Surrogate-model predictions

- InP, Mo interstitial with charge +1, zinc-blende: ML-r2SCAN diffusion barrier 0.99 eV